crystal & symmetry & functional & high-frequency dielectric constant \\
\hline
H$_{8}$C$_{7}$Cl$_{2}$O$_{4}$ & Cmc2$_{1}$, #36 & ML-HSE06 hybrid DFT & 2.59 \\